Machine-learning estimates, not calculations

[surrogate HSE06] monoclinic HfO₂ (space group P2₁/c), pair made of a cadmium-on-hafnium substitution and the oxygen self-interstitial (Cd_Hf–Oᵢ) (remark: shallow levels aren't counted): double acceptor level (-2/-1) above Ev = 1.66 eV
[ML-estimated HSE06] monoclinic ZrO₂, pair made of a lanthanum-on-zirconium substitution and a nitrogen interstitial (La_Zr–Nᵢ) (remark: shallow levels aren't counted): transition level (-2/0) above Ev = 2.8 eV